# A fitted model's guesses

Task: estimate the ML-r2SCAN result for a (10-14) slab of ScGeB6S7 in R3m.
Answer: work function 5.1 eV

Task: estimate the ML-r2SCAN result for a (111) slab of Cu3Al in F-43m.
Answer: work function 4.7 eV

Task: estimate the ML-PBEsol result for the (101) surface of Ca2NiCoTi2 in P42/mnm.
Answer: work function 2.9 eV

Q: What does ML-r2SCAN give for a (100) slab of Au6AlBi in P4/mmm?
A: The work function is 4.6 eV.